{"formula": "Cs2PSe5", "sg": "No. 2", "xc": "ML-r2SCAN and r2SCAN+rVV10", "static dielectric constant": 7.1}
{"formula": "Na3ScV2O8", "sg": "P-3m1", "xc": "ML-DFT-PBEsol", "static dielectric constant": 16.9}
{"formula": "PtSe2", "sg": "R-3m", "xc": "ML-r2SCAN and r2SCAN+rVV10", "static dielectric constant": 15.4}
{"formula": "AsFMgSr", "sg": "No. 2", "xc": "ML-DFT-r2SCAN", "static dielectric constant": 12.5}